amorphous SiO$_{2}$/HfO$_{2}$ interface modified by an oxide layer of 75 at.% Ca and 25 at.% W on a cation basis / ML-r2SCAN meta-GGA (remark: a learned potential made the glass; this method failed a lab check; the HfO2 is largely crystalline) / ΔV$_{T}$: -0.674 V
amorphous SiO$_{2}$–HfO$_{2}$ dielectric stack whose bismuth oxide interlayer contains 10.9×10¹⁴ cations per square centimetre / ML-r2SCAN meta-GGA (remark: a learned potential made the glass; this method failed a lab check; the HfO2 is largely crystalline) / ΔV$_{T}$: -0.719 V
amorphous SiO2/HfO2 with an oxide layer of 75% B and 25% Pm / ML-r2SCAN meta-GGA (remark: a learned potential made the glass; this method failed a lab check; the HfO2 is largely crystalline) / ΔV$_{T}$: -0.295 V
amorphous SiO$_{2}$/HfO$_{2}$ interface modified by an oxide layer of 50 at.% Cs and 50 at.% Hg on a cation basis / ML-r2SCAN meta-GGA (remark: a learned potential made the glass; this method failed a lab check; the HfO2 is largely crystalline) / ΔV$_{T}$: -1.664 V
amorphous SiO$_{2}$/HfO$_{2}$ interface modified by an oxide layer of 75 at.% Lu and 25 at.% Sm on a cation basis / ML-r2SCAN meta-GGA (remark: a learned potential made the glass; this method failed a lab check; the HfO2 is largely crystalline) / ΔV$_{T}$: -0.300 V
amorphous SiO2/HfO2 with an oxide layer of 75% C and 25% Ti / ML-r2SCAN meta-GGA (remark: a learned potential made the glass; this method failed a lab check; the HfO2 is largely crystalline) / ΔV$_{T}$: -0.407 V
amorphous SiO$_{2}$/HfO$_{2}$ interface modified by an oxide layer of 50 at.% U and 50 at.% Li on a cation basis / ML-r2SCAN meta-GGA (remark: a learned potential made the glass; this method failed a lab check; the HfO2 is largely crystalline) / ΔV$_{T}$: -0.591 V
amorphous SiO$_{2}$/HfO$_{2}$ interface modified by an oxide layer of 75 at.% Ta and 25 at.% Pa on a cation basis / ML-r2SCAN meta-GGA (remark: a learned potential made the glass; this method failed a lab check; the HfO2 is largely crystalline) / ΔV$_{T}$: -0.211 V
amorphous SiO$_{2}$/HfO$_{2}$ interface modified by an oxide layer of 75 at.% Rb and 25 at.% Li on a cation basis / ML-r2SCAN meta-GGA (remark: a learned potential made the glass; this method failed a lab check; the HfO2 is largely crystalline) / ΔV$_{T}$: -1.983 V
amorphous SiO2/HfO2 with an oxide layer of 50% Mg and 50% Ti / ML-r2SCAN meta-GGA (remark: a learned potential made the glass; this method failed a lab check; the HfO2 is largely crystalline) / ΔV$_{T}$: -0.180 V
amorphous SiO$_{2}$/HfO$_{2}$ interface modified by an oxide layer of 50 at.% Be and 50 at.% Mg on a cation basis / ML-r2SCAN meta-GGA (remark: a learned potential made the glass; this method failed a lab check; the HfO2 is largely crystalline) / ΔV$_{T}$: -0.148 V
amorphous SiO2/HfO2 with an oxide layer of 50% Lu and 50% Tm / ML-r2SCAN meta-GGA (remark: a learned potential made the glass; this method failed a lab check; the HfO2 is largely crystalline) / ΔV$_{T}$: -0.239 V